Calculated results with some random noise added

Q: What does approximate HSE give for the titanium-vacancy pair (Ti_Si–Va_Si) in beta-silicon nitride (remark: the host may rearrange around Ti_Si–v_Si(-1); Ti_Si–v_Si can rearrange into a lower defect; v_Si can rearrange into a lower defect)?
A: The pair binding energy for (Ti_Si–Va_Si)⁻ formed from Ti_Si⁰ + Va_Si⁻ (> 0 is attractive) is 0.68 eV.

Task: estimate the approximate HSE result for the fluorine-hafnium pair (F_O–Hf_Ge) in quartz-type germania (remark: F_O–Hf_Ge(-1) has rearranged away from the named sites).
Answer: pair binding energy for Fermi level at the conduction band minimum (> 0 is attractive) 0.22 eV

Q: What does approximate HSE give for an indium–phosphorus divacancy (Va_In–Va_P) in InP (indium phosphide) (remark: v_In can rearrange into a lower defect)?
A: The pair binding energy for (Va_In–Va_P)⁰ formed from Va_In⁻ + Va_P⁺ (> 0 is attractive) is 2.62 eV.

Task: estimate the approximate r²SCAN result for vacancy-mediated phosphorus diffusion on the tellurium sublattice in ZnTe (zinc telluride) (charge state -1).
Answer: migration barrier for 3D percolation 2.41 eV